Estimated by a model fitted to DFT

We ran ML-predicted HSE06 on the Nb_Hf-Ni_i pair in monoclinic HfO2 and found that its pair binding energy at total charge -1 is 0.48 eV.
When C on Si's site next to vanadium (V, which isn't a vacancy) on Si's site in 3C-SiC [F-43m] is calculated with estimated HSE, the binding energy (positive if they attract) (Fermi level at mid-gap) is 0.19 eV.